Rough figures, taken from calculations and perturbed at random.

Property: double donor level (2+/+) above E_v; system: an oxygen divacancy in corundum (aluminum(III) oxide); approximate PBE0 value: 4.26 eV.
Within the approximate r²SCAN (Ansatz, on VASP's structure) approximation, the n-SBH change for Se for Ge in the film (site 2, with 2 Ni and 3 Ge as neighbours) at a contact of amorphous Ni0.50Ge0.50 on Ge, sample 3 takes the value about -0.1 eV.
Entry for zinc in rhodium at 450 K: approximate r²SCAN free energy change per solute atom on segregation from the bulk to grain boundaries = about -0.46 eV.
Here the upper bound on the 3D migration barrier for P interstitial migration in hexagonal lanthanum sesquioxide (P-3m1, 5+ charge state) (remark: The lowest form's or the saddle's largest moves, in the smaller cell and then in HSE06, add up to over 0.8 Å, so HSE06's value is less sure) is given by approximate r²SCAN as about 4.0 eV.
Evaluating the transfer energy from bulk Si to bulk Ge for interstitial Cu at the Ge/Si(110) interface (at a coverage of 1.59 × 10¹⁴ atoms cm⁻²) (remark: another sort of site lies lower) with approximate HSE gives 0.2 eV.
We report the approximate HSE06 + spin-orbit coupling n-SBH change for Al substituting for Si in plane 2 (site 3, 4 Si neighbors) at the a-Ti0.50Si0.50/Si interface, wide sample 6 as 0.21 eV.
For the energy on the substitutional site in the interior of Si relative to the main interface site of Al substituting for Ge or Si at the Si0.5Ge0.5/Si(111) heterointerface (at a coverage of 1.95 × 10¹⁴ atoms cm⁻²) (remark: the alloy is an ordered stand-in), approximate r²SCAN yields 0.36 eV.
Evaluating the transition level (0/2-) above E_v for N on Te's site next to interstitial H in ZnTe (F-43m) (remark: the host may rearrange around N_Te–H_i(-2)) with approximate r²SCAN gives about 1.15 eV.
The short answer is that the approximate r²SCAN+rVV10 work per unit area to rigidly separate the interface for monolayer WSe2 on Al(111) is about 0.29 J/m2.
Method: approximate HSE; property: 3D migration barrier; structure: the Be–vacancy pair moving on the Zn sublattice in zinc-blende ZnTe (F-43m, 2- charge state); value: about 1.83 eV.
With the approximate HSE functional, the metastable acceptor level (0/-) above E_v for Ge on Zr's site next to N on O's site in monoclinic ZrO2 (P21/c) works out to about 2.0 eV.
